Surrogate-model predictions

I4mm BaSrTi2O6(110) [perovskite (100)] deposited on P4/nmm NdOBr(001) by ML-r2SCAN+rVV10 -> W_sep 0.46 J m-2
R-3m PtTe(0001) on P6/mmm ThNi2(10-11) by ML-r2SCAN+rVV10 -> W_sep 1.72 J m-2
Imma BaAg2(011) deposited on P63/mmc Re(10-10) by ML-r2SCAN+rVV10 -> W_sep 2.36 J m-2
Fm-3m Rb2PbCl6(110) deposited on R-3c GaF3(10-14) by ML-r2SCAN+rVV10 -> W_sep 0.49 J m-2
P4/nmm HfSiS(001) on R-3c GaF3(0001) by ML-r2SCAN+rVV10 (remark: this method failed a lab check: work of separation) -> W_sep 0.58 J m-2
Fm-3m TiN(100) deposited on Ibam Na3AgO2(110) by ML-r2SCAN+rVV10 (remark: this method failed a lab check: work of separation) -> W_sep 1.29 J m-2
Nb(110) on TaN(10−10) (tungsten carbide structure) by ML-r2SCAN+rVV10 (remark: this method has passed no lab check, and failed one on pairs that react) -> W_sep 3.84 J m-2
Pmmn Cu3Al(001) deposited on Pm-3m BaSnO3(100) by ML-r2SCAN+rVV10 (remark: this method failed a lab check: work of separation) -> W_sep 2.07 J m-2
P63/mcm Zr5Al3C(10-10) on Fm-3m Co2FeAl(110) by ML-r2SCAN+rVV10 -> W_sep 3.8 J m-2
TiN(001)–Y2Si2O7(111) interface by ML-r2SCAN+rVV10 (remark: this method failed a lab check: a work of adhesion's change between two substrates) -> W_sep 0.95 J m-2
C2/c Y2SiO5(11-1) deposited on Fm-3m PbTe(111) by ML-r2SCAN+rVV10 -> W_sep 0.66 J m-2
I41/amd Sn(100) deposited on Cmce Ga(111) by ML-r2SCAN+rVV10 -> W_sep 1.2 J m-2
P21/m TaSe3(001) deposited on Pm-3m RbCaF3(110) by ML-r2SCAN+rVV10 (remark: this method failed a lab check: work of separation) -> W_sep 0.35 J m-2
Fm-3m Ag(111) on I4/mmm HfH2(101) by ML-r2SCAN+rVV10 -> W_sep 1.88 J m-2
C2/m Nb2Se(001) deposited on R-3m RbHoO2(10-11) by ML-r2SCAN+rVV10 (remark: this method failed a lab check: work of separation) -> W_sep 0.94 J m-2
P63/mmc Sr(0001) deposited on P-3m1 Ac2O3(0001) by ML-r2SCAN+rVV10 (remark: this method failed a lab check: work of separation) -> W_sep 0.92 J m-2
Fm-3m NiSi2(110) deposited on Pm-3m PrHg(110) by ML-r2SCAN+rVV10 -> W_sep 2.5 J m-2
Fm-3m Co2MnAl(110) deposited on Fm-3m VN(100) by ML-r2SCAN+rVV10 -> W_sep 2.97 J m-2
Fm-3m Rh(111) deposited on Fm-3m YPo(100) by ML-r2SCAN+rVV10 -> W_sep 2.69 J m-2
P63/mmc Os(0001) deposited on Fm-3m CaF2(111) by ML-r2SCAN+rVV10 (remark: this method failed a lab check: work of separation) -> W_sep 0.57 J m-2
C2/m CoGe(100) on P-421m BaSe3(001) by ML-r2SCAN+rVV10 (remark: this method failed a lab check: work of separation) -> W_sep 1.46 J m-2
P6/mmm YCu5(11-21) deposited on Fm-3m Au(110) by ML-r2SCAN+rVV10 -> W_sep 3.11 J m-2
Pm-3m TmMg(110) deposited on Im-3m Ta(110) by ML-r2SCAN+rVV10 -> W_sep 3.14 J m-2
F-43m ThNiSn(110) deposited on I4/mmm Ca4P2O(001) by ML-r2SCAN+rVV10 -> W_sep 1.37 J m-2
Re(0001)–SrHfO3(001) interface by ML-r2SCAN+rVV10 (remark: this method failed a lab check: a work of adhesion's change between two substrates) -> W_sep 1.62 J m-2
Fm-3m Au(100) deposited on P6/mmm AlB2(0001) by ML-r2SCAN+rVV10 -> W_sep 3.28 J m-2
R-3m Pt2Te3(0001) on I4/mmm VNi3(001) by ML-r2SCAN+rVV10 -> W_sep 2.12 J m-2
P213 CoSi(111) deposited on I-42d MgGeAs2(100) by ML-r2SCAN+rVV10 (remark: this method failed a lab check: work of separation) -> W_sep 2.52 J m-2
P6/mmm VB2(10-12) deposited on I-42d AgGaS2(101) by ML-r2SCAN+rVV10 (remark: this method failed a lab check: work of separation) -> W_sep 2.38 J m-2
Ni(001)–PtSi(111) interface by ML-r2SCAN+rVV10 (remark: this method has passed no lab check, and failed one on pairs that react) -> W_sep 3.75 J m-2
Al(001) on C-ended W2C(110) (ζ-Fe2N structure) by ML-r2SCAN+rVV10 (remark: this method has passed no lab check, and failed one on pairs that react) -> W_sep 2.68 J m-2
P4/mmm MnGa(001) on P-3m1 AgScSe2(10-12) by ML-r2SCAN+rVV10 (remark: this method failed a lab check: work of separation) -> W_sep 1.82 J m-2